Machine-learning estimates, not calculations

crystal, method, remark, ideal work of separation [J/m2]
cubic SrPd2 (111) with a bcc Nb (110) overlayer, surrogate r²SCAN+rVV10, -, 2.39
cubic LaRh2 (111) with a L12 ScRh3 (100) overlayer, surrogate r²SCAN+rVV10, -, 3.39
1T-PdTe2 (0001) with a rhombohedral Ni3S2 (10-11) overlayer, surrogate r²SCAN+rVV10, -, 0.91
trigonal Pr2O2Se (01-11) with a tetragonal WSi2 (001) overlayer, surrogate r²SCAN+rVV10, this method failed a lab check: work of separation, 1.45
P63/mmc Cd(10-10) on Fdd2 Y3Ge5(011), surrogate r²SCAN+rVV10, -, 1.35
hexagonal Ti2AlC (0001) with a fluorite-type PtIn2 (110) overlayer, surrogate r²SCAN+rVV10, -, 3.34
Li (110) bonded to Li-ended LiAlO2 (101) (γ-LiAlO2 structure), surrogate r²SCAN+rVV10, this method failed a lab check: a work of adhesion's change between two substrates, 0.86
tetragonal ZnGeP2 (110) with a rhombohedral CuRhO2 (01-12) overlayer, surrogate r²SCAN+rVV10, -, 1.43
rhombohedral CuAlO2 (01-12) with a rhombohedral Ni3S2 (10-11) overlayer, surrogate r²SCAN+rVV10, this method failed a lab check: work of separation, 0.85
hexagonal Mg (0001) with a fluorite-type PrH2 (110) overlayer, surrogate r²SCAN+rVV10, -, 1.09
P-3m1 CaMg2N2(0001) on P-3m1 Mg3Sb2(0001), surrogate r²SCAN+rVV10, -, 1.06
pyrite-type PtAs2 (110) with a cubic YZn (110) overlayer, surrogate r²SCAN+rVV10, this method failed a lab check: work of separation, 2.94
tetragonal CoSn2 (110) with a hexagonal Ti (10-10) overlayer, surrogate r²SCAN+rVV10, -, 3.74
rhombohedral Ni3S2 (10-11) with a cubic ZrIr3 (110) overlayer, surrogate r²SCAN+rVV10, -, 3.01
tetragonal BaO2 (001) with a rhombohedral RbHoS2 (11-20) overlayer, surrogate r²SCAN+rVV10, -, 0.58
rhombohedral MgAl2Se4 (0001) with a cubic Co2MnSi (211) overlayer, surrogate r²SCAN+rVV10, this method failed a lab check: work of separation, 0.57
Ce (111) bonded to B-ended W2B (001) (CuAl2 structure), surrogate r²SCAN+rVV10, "this method has passed no lab check, and failed one on pairs that react", 3.52
I4/mmm HfH2(112) on C2/c Ta2O5(100), surrogate r²SCAN+rVV10, this method failed a lab check: work of separation, 1.95
β-Ba2TiO4 (10-1) with a cubic MgPd (100) overlayer, surrogate r²SCAN+rVV10, this method failed a lab check: work of separation, 1.15
W(110) on Al-ended Ti2AlN(0001) (211 MAX structure), surrogate r²SCAN+rVV10, "this method has passed no lab check, and failed one on pairs that react", 4.77
CrB-type NiB (010) with a hexagonal LaZn5 (10-10) overlayer, surrogate r²SCAN+rVV10, -, 2.85
scheelite-type SrZnF4 (101) with a rhombohedral Al2O3 (01-12) overlayer, surrogate r²SCAN+rVV10, -, 1.82
P4/nmm LaOF(100) on Ibam Na3AgO2(110), surrogate r²SCAN+rVV10, -, 1.29
monoclinic ZnAs2 (100) with a cubic LaPt2 (100) overlayer, surrogate r²SCAN+rVV10, this method failed a lab check: work of separation, 1.93